Surrogate-model predictions for materials that may not exist:

Q: What does ML-r²SCAN+rVV10 give for SrHg(100) on LiI(100), lattice match 2?
A: The interface dipole is 0.4 eV.